Crystal; Theory; Remark; DC dielectric constant
melt-quenched amorphous Ge₀.₉₄N₀.₀₆ (density 2.264 g/cm³); ML-r²SCAN; a learned potential made the glass; 22.4
amorphous H40Nb42Si18 at 2.298 g/cm³; ML-r²SCAN; a learned potential made the glass; 16.5
melt-quenched amorphous Ge₀.₉Zr₀.₁O₂; ML-r²SCAN; a learned potential made the glass; 6.59
melt-quenched amorphous Cu₀.₄₈Ge₀.₃₃Te₀.₁₉; ML-r²SCAN; a learned potential made the glass; 21.6